ML-r²SCAN with HSE06 band edges gives NbRh deposited on AlGaN2(0001) (remark: this method failed a lab check) an electron barrier of 1.55 eV.